Within ML-r²SCAN, tetragonal Hf4Ge2N [I4/mmm, No. 139] is found to have a plasma frequency ωp of 3.30 eV.

the Ba0.5Sr0.5Sn0.5Ti0.5O3/Ca0.5Pb0.5Hf0.25Ge0.75O3 heterojunction, (001) orientation, at the in-plane lattice constant of SrTiO3 was studied in an ML model of a dielectric-dependent hybrid + spin-orbit coupling (remark: this method failed a lab check), where its ΔEc (Ca0.5Pb0.5Hf0.25Ge0.75O3 relative to Ba0.5Sr0.5Sn0.5Ti0.5O3) equals -0.36 eV.